Surrogate-model predictions

* θ-Al2O3, nearest-neighbor pair of a W_Al substitution and a Mg_Al substitution: ML-estimated HSE06 reaction energy gain for Mg_Al(-1) + W_Al(-1) → Mg_Al–W_Al(-2) -0.38 eV
* wurtzite ZnO, V_Zn vacancy beside bromine at an oxygen site: surrogate HSE06 binding energy in the neutral charge state 3.76 eV
* monoclinic ZrO2 (space group P21/c), In substituting for Zr as a nearest neighbour of S at a site normally held by O: ML-estimated HSE06 (remark: shallow levels aren't counted) thermodynamic +1/-1 level above the valence band 2.13 eV
* rutile SnO2 (space group P42/mnm), strontium in place of one tin atom paired with a nickel interstitial: surrogate HSE06 binding energy associated with Sr_Sn(0) + Ni_i(+2) → Sr_Sn–Ni_i(+2) 1.66 eV
* monoclinic HfO2 (space group P21/c), Ta-on-Hf substitution next to Re at a site normally held by Hf: ML-HSE06 binding energy when E_F lies at mid-gap -0.14 eV
* Hf0.5Zr0.5O2 in hafnia's polar orthorhombic form, with Hf and Zr in alternate (001) planes, Sr_Hf-V_Zr pair: ML-estimated HSE06 binding energy (positive if they attract) (Sr_Hf(-2) + v_Zr(0) → Sr_Hf–v_Zr(-2)) 1.24 eV
* 4H-SiC, complex of B on the Si site and a N_i interstitial: ML-HSE06 binding energy (positive if they attract) (B_Si(0) + N_i(+2) → B_Si–N_i(+2)) 2.97 eV
* zinc-blende ZnS (space group F-43m), Ba atom occupying a Zn site paired with an extra, interstitial Cl atom: estimated HSE06 binding energy (Fermi level at mid-gap) 0.4 eV
* rock-salt MgO, vacancy-assisted Cu on Mg sites (with V_Mg), q = -3: ML-estimated r2SCAN migration energy 1.82 eV
* InGaZnO4 (space group P2/m), sodium in place of one indium atom next to substitutional tungsten on the indium sublattice, an ordered alloy: estimated HSE06 neutral-state association energy 5.73 eV
* β-Ga2O3 (space group C2/m), Li_Ga-Na_i pair: ML-predicted HSE06 binding energy, neutral complex from neutral partners 3.95 eV
* zinc-blende GaAs, Cd_Ga + V_Ga complex, q = -4: estimated r2SCAN diffusion barrier 2.05 eV
* bixbyite Y2O3, W_Y substitutional defect and the Y monovacancy side by side: ML-estimated HSE06 E_B (neutral) 7.36 eV
* molybdenite (MoS2) (space group P63/mmc), P on S's site next to Si on S's site: ML-predicted HSE06 Fermi-level-dependent binding energy at the conduction band's bottom -0.3 eV
* Si2N2O (space group Cmc21), Sr_Si substitution next to tungsten at a silicon site: ML-HSE06 (remark: shallow levels aren't counted) transition level below conduction band (+2/+1) 5.84 eV
* hexagonal La2O3, complex of Cd on the La site and Ti replacing a La atom: surrogate HSE06 binding energy (Fermi level at mid-gap) 0.43 eV
* wurtzite GaN, Ge on Ga's site next to Na on Ga's site: ML-estimated HSE06 energy gain upon Ge_Ga(+1) + Na_Ga(-1) → Ge_Ga–Na_Ga(0) 0.7 eV
* GaP, Co on interstitial sites in the +1 charge state, zinc-blende: ML-r2SCAN rate-limiting migration barrier 0.65 eV
* Cu2O, interstitial B atom, q = +1, cuprite: ML-r2SCAN energy barrier for diffusion (excluding formation) 1.01 eV
* 2H-WS2 (space group P63/mmc), complex of titanium at the tungsten position and a vanadium interstitial: ML-predicted DFT-HSE06 (remark: shallow levels aren't counted) ε(0/-) − Ev 1.48 eV
* alpha-SnO (space group P4/nmm), nearest-neighbour pair of the Sc-on-Sn substitution and a single Sn vacancy: estimated HSE06 pair binding energy at total charge -1 0.77 eV
* β-Si3N4, 1NN complex of the Nb_Si substitutional defect with Si at an interstitial site: ML-HSE06 binding energy of the -1 complex 2.62 eV
* zinc-blende InP (space group F-43m), Ag in place of one In atom paired with Al on the In site: ML-estimated HSE06 charge-neutral pair binding energy 0.06 eV
* B3 AlAs, Hf substituting for Al adjacent to a single I atom replacing As: ML-predicted HSE06 (remark: shallow levels aren't counted) transition level above valence band (+2/+1) 1.59 eV
* silicon, complex of Se at a Si site and a Mn atom at an interstitial site: ML-estimated HSE06 (remark: shallow levels aren't counted) +2/+1 level below the conduction band minimum 0.96 eV
* α-quartz SiO2 (space group P3221), Ag on Si's site next to Li on Si's site: ML-HSE06 binding energy (positive if they attract) (between neutral defects) 3.82 eV
* fluorite-type CoSi2, O substituting Co and migrating via a Co vacancy: estimated r2SCAN migration enthalpy 2.88 eV
* diamond, Li in place of one C atom next to a missing C atom: surrogate HSE06 (remark: shallow levels aren't counted) thermodynamic 0/-1 level above the valence band 1.53 eV
* 2H-AlN, P on N's site next to a vacancy of N: surrogate HSE06 binding energy of the complex formed via P_N(0) + v_N(0) → P_N–v_N(0) 0.66 eV